| Compound | Space group | Case | Functional | Remark | Result |
|---|---|---|---|---|---|
| interface between CoGa and a-HfO2 | - | - | ML-r2SCAN meta-GGA | a learned potential made the glass; this method failed a lab check | effective work function 3.96 eV |
| amorphous Ga oxynitride with 35% N | - | - | ML-r²SCAN with HSE06's shift | a learned potential made the glass; this method failed a lab check | estimated Tauc bandgap Eg 2.78 eV |
| cubic WGa26As27 | F-43m | (311) slab | ML-r2SCAN meta-GGA | - | γ_surf 0.90 J/m² |
| Ni2Ge/O-terminated diamond (110) | - | - | ML-r2SCAN meta-GGA | - | interface energy 1.28 J/m² |
| monoclinic LaAgCaTeO6 | P21 | - | ML-r2SCAN meta-GGA | - | enthalpy of formation -2.18 eV per atom |
| cubic Ca3Zn9Ni8O20 | F23 | - | ML-r²SCAN+rVV10 | - | enthalpy of formation -1.68 eV per atom |
| hexagonal FeRh5 | P-62m | - | ML-r2SCAN meta-GGA | - | unscreened plasma frequency 4.09 eV |
| trigonal CaAg6Sn2 | P-3m1 | - | ML-HSE06 hybrid DFT | - | estimated band gap 0.00 eV |
| Tl (0001)/rock salt-structured LiCl (110) stack | - | - | ML-r²SCAN+rVV10 | this method failed a lab check | interfacial work of separation 0.28 J/m² |
| orthorhombic Nb2InB | Cmcm | - | ML-r2SCAN meta-GGA | - | compression modulus 157 GPa |
| cubic Rb2O (111)/orthorhombic Y3GaO6 (110) | - | - | ML-r²SCAN+rVV10 | this method failed a lab check | interfacial work of separation 0.85 J/m² |
| tetragonal V5Rh4 | I4/mmm | (101) slab | ML-r2SCAN meta-GGA | - | E_vac − EF 4.13 eV |
| monoclinic Fe2MoO6 | P21/c | - | ML-r²SCAN+U | without LO-TO splitting | ω_max(Γ) 852 cm^-1 |
| tetragonal MnCo4Pd3S15 | P4/mmm | - | ML-r2SCAN meta-GGA | - | compression modulus 99 GPa |
| orthorhombic AuTlBr6 | Imma | - | ML-r²SCAN+rVV10 | - | mh 2.20 m_e |
| monoclinic Ta12GeP2C6S3 | C2/m | - | ML-r2SCAN meta-GGA | - | enthalpy of formation -0.79 eV per atom |
| hexagonal Ti5CuBi3 | P63/mcm | - | ML-DFT (PBEsol) | - | compression modulus 118 GPa |
| tetragonal LiHoTe2 | P-421m | (001) slab | ML-r2SCAN meta-GGA | - | adsorption energy E_ads of N at the r2SCAN level 1.35 eV |
| triclinic Na8Ca7Al7NiH45 | P-1 | (120) slab | ML-r2SCAN meta-GGA | - | VBM depth below vacuum 4.63 eV |
| triclinic C4H5ClN4O2 | P-1 | - | ML-r²SCAN+rVV10 | - | mh 7.1 m_e |
| glassy Ge-As-Te (28 at.% As and 21 at.% Te, balance Ge) | - | - | ML-r²SCAN+rVV10 | a learned potential made the glass | mass density ρm 5.29 g cm⁻³ |
| Sc15Hg4Mg5AsSe15 | P4/mmm | - | ML-r²SCAN+rVV10 | - | enthalpy of formation -1.51 eV per atom |
| K2Nb5O9 | P4/mmm | - | ML-r2SCAN meta-GGA | - | enthalpy of formation -2.61 eV per atom |
| monoclinic MgZrZn11 | C2/m | - | ML-r²SCAN, quasi-harmonic to first order | - | r²SCAN orientation-averaged coefficient of linear thermal expansion at 300 K 18.2 ×10⁻⁶ K⁻¹ |